Surrogate-model predictions

compound, functional, remark, interfacial work of separation [J m-2]
Pnma Co2Si(101) on Fm-3m Co(100), estimated r²SCAN+rVV10, -, 4.51
orthorhombic RuB2(100) on a cubic LaRu2(111) substrate, estimated r²SCAN+rVV10, -, 3.41
CrB-type NiB(110) on an orthorhombic LaOS(111) substrate, estimated r²SCAN+rVV10, this method failed a lab check: work of separation, 1.58
Fm-3m Rb2O(111) on I4/mmm Rb2HgO2(001), estimated r²SCAN+rVV10, -, 0.35
P63/mmc Sm(0001) on R-3m KPrO2(10-14), estimated r²SCAN+rVV10, this method failed a lab check: work of separation, 0.7
orthorhombic Mo2C(101) on a Td-WTe2(001) substrate, estimated r²SCAN+rVV10, -, 1.7
rock-salt ThP(100) on a trigonal CaMg2As2(10-11) substrate, estimated r²SCAN+rVV10, this method failed a lab check: work of separation, 1.2
Pm-3m LuMg(111) on Fm-3m SrF2(111), estimated r²SCAN+rVV10, this method failed a lab check: work of separation, 0.79
cubic Sc3InN(100) on a cubic PtSn2(110) substrate, estimated r²SCAN+rVV10, -, 2.03
Im-3m Mo(110) on Pnma GdGaO3(100), estimated r²SCAN+rVV10, this method failed a lab check: work of separation, 2.19
fcc Rh(100) on an orthorhombic SrRuO3(100) substrate, estimated r²SCAN+rVV10, -, 2.46
hexagonal WB2(0001) on a cubic HfB12(111) substrate, estimated r²SCAN+rVV10, -, 8.5
tetragonal FePd(101) on a half-Heusler VFeSb(110) substrate, estimated r²SCAN+rVV10, this method failed a lab check: work of separation, 2.99
cubic Fe(110) on an orthorhombic ZrTe5(010) substrate, estimated r²SCAN+rVV10, -, 1.37
body-centered tetragonal In(101) on a tetragonal Hf3Te2(001) substrate, estimated r²SCAN+rVV10, -, 0.47
Pm-3m BaMoO3(100) on Fm-3m KF(100), estimated r²SCAN+rVV10, this method failed a lab check: work of separation, 1.02
Li(110) on Ca-ended CaZrO3(010) (orthorhombic perovskite structure), estimated r²SCAN+rVV10, this method failed a lab check: a work of adhesion's change between two substrates, 0.99
rock-salt KF(100) on a half-Heusler HoNiSb(110) substrate, estimated r²SCAN+rVV10, -, 0.6
P-31c Ti6O(0001) on Fm-3m HoTe(100), estimated r²SCAN+rVV10, -, 2.21
tetragonal Ni3P(100) on a monoclinic CuAl(001) substrate, estimated r²SCAN+rVV10, -, 3.37
tetragonal Cr5B3(001) on a tetragonal HfO2(100) substrate, estimated r²SCAN+rVV10, this method failed a lab check: work of separation, 2.68
cubic HfN(100) on a rhombohedral AgInO2(01-12) substrate, estimated r²SCAN+rVV10, this method failed a lab check: work of separation, 3.08
Be(0001) on top of TiN(110), estimated r²SCAN+rVV10, "this method has passed no lab check, and failed one on pairs that react", 2.86
monoclinic HfZrO4(001) [ferroelectric hafnia (100)] on a SiO2(110) [I-42d] substrate, estimated r²SCAN+rVV10, -, 3.24
TiO2(100) [P4_2/mnm] on a trigonal SrMg2N2(10-11) substrate, estimated r²SCAN+rVV10, -, 0.9
D022 NbGa3(001) on a cubic Sr3SnO(100) substrate, estimated r²SCAN+rVV10, -, 1.65
cubic ScPd3(111) on a fcc Pt(100) substrate, estimated r²SCAN+rVV10, -, 4.08
rock-salt InTe(111) on a tetragonal VNi3(101) substrate, estimated r²SCAN+rVV10, -, 2.7
fcc Rh(111) on a tetragonal SrHBr(001) substrate, estimated r²SCAN+rVV10, this method failed a lab check: work of separation, 0.52
tetragonal MoO2(100) on an orthorhombic As2O5(101) substrate, estimated r²SCAN+rVV10, this method failed a lab check: work of separation, 1.09
cubic ErAuSn(110) on a cubic NaF(100) substrate, estimated r²SCAN+rVV10, -, 0.7
Pt3Sn(111) on top of B-terminated HfB2(0001), estimated r²SCAN+rVV10, "this method has passed no lab check, and failed one on pairs that react", 3.5